The (131) surface of Al3NbO6 (space group C2/m) was studied in ML-r2SCAN meta-GGA, where its ionization energy equals 4.0 eV. Within ML-r2SCAN+U, the (110) surface of CaMn2O4 (space group P4122) is found to have an ionization energy of 4.4 eV. monoclinic Au₂SiSe₃(021) surface (space group Cc) was studied in ML-r2SCAN meta-GGA, where its ionization energy equals 5.7 eV. Within ML-r2SCAN meta-GGA, triclinic Zr₂Al₄SeS₃O₁₂F₄(010) surface (space group P1̄) is found to have an ionization energy of 6.5 eV.